A machine-learned model estimated all of the following values to approximate the stated functional; they are not calculations or measurements. Some random noise has been added.

For reference, the ML-estimated r2SCAN+rVV10 work of adhesion (energy per area to part the interface into relaxed surfaces, leaving the impurity where the energy is lower) for an interface holding 3.5 atoms of F per square nanometre between TiAl(101) and AlF₃(011̄2) (rhombohedral trifluoride type) (remark: this method failed a lab check: a work of adhesion's change between two substrates) is about 0.78 J m-2.
For the interfacial work of separation of the Ni(111)-on-Ga₂O₃(0001) (corundum structure) interface carrying 4.7 P atoms per square nanometre (remark: not checked against measurements), ML-estimated r2SCAN yields 1.0 J m-2.
Property: association energy for neutral pair from neutral constituents (isolated defects minus complex); system: As on O's site next to Li on Sn's site in rutile SnO2 (P42/mnm); ML-estimated HSE06 value: about 6.55 eV.
For the relaxed separation work of the Bi(0001)/VC(001) (rock salt type) junction incorporating S at a coverage of 1.83 ML (remark: not checked against measurements), ML-estimated r2SCAN yields about 0.3 J m-2.
Here the relaxed separation work (lower of the values for leaving the impurity on the film or on the substrate) for the TiAl(101)/PtCoO₂(011̄2) (delafossite type) junction incorporating S impurities at 4.3e14 cm⁻² (remark: this method has passed no lab check, and failed one on pairs that react) is given by ML-estimated r2SCAN+rVV10 as 1.7 J m-2.
Result for the La_Si–Co_Ge complex in zinc-blende SiGe (an ordered alloy), ML-estimated HSE06 level, pairing energy for neutral defects (isolated defects minus complex): about 2.06 eV.
The binding energy (positive if they attract) (between neutral defects) that ML-estimated HSE06 assigns to the magnesium-boron pair (Mg_Si–Bᵢ) in zincblende SiGe (atomically ordered alloy) is 1.6 eV.
For the a-Al₀.₅Ca₀.₅O₀.₉₁N₀.₂₃/Si₃Ge(001) interface with Mg occupying one Si site (remark: an idealized interface; a learned potential made the glass), the interfacial dopant segregation energy at the ML-estimated r2SCAN level of theory is about -1.9 eV.
The ML-estimated HSE06 number for the association energy (positive = bound) for neutral pair from neutral constituents of the lithium-scandium pair (Li_Si–Sc_i) in zinc-blende SiGe (alloy with ordered site occupancy) is 2.6 eV.
Estimated bulk-to-interface segregation energy for one B atom in place of a host Si atom at the Nb₃Ge (A15)/Si(001) interface (remark: an idealized interface) (ML-estimated r2SCAN): -1.09 eV.
The entry for the antimony–bromine complex (Sb_O–Br_O) in HfZrO4 (Pc, No. 7, alloy in an ordered configuration) records the ML-estimated HSE06 association energy (> 0 is attractive) for neutral pair from neutral constituents as about 2.24 eV.
Checked the ML-estimated HSE06 E_bind (neutral defects, energy released on pairing) for Re on Hf's site next to Se on O's site in HfO2 (Pca21) and got 1.8 eV.
Method: ML-estimated HSE06; property: binding energy E_b (neutral defects, positive means attraction); structure: interstitial C next to interstitial S in zinc-blende AlAs (F-43m); value: 1.5 eV.
For NiGe(011) (MnP type) covered first with 4.2 S atoms per square nanometre and then with Bi(0001) (remark: not checked against measurements), the relaxed work of separation at the ML-estimated r2SCAN level of theory is about 0.3 J m-2.
Going by ML-estimated r2SCAN, the relaxed work of separation (cost per unit area of detaching the film, with the impurity on the more favourable face) for a film of NiAl(110) on MoSi₂(001) (molybdenum disilicide type) with a sheet density of 1.3e15 C atoms per cm² at the interface (remark: not checked against measurements) should be 1.01 J m-2.
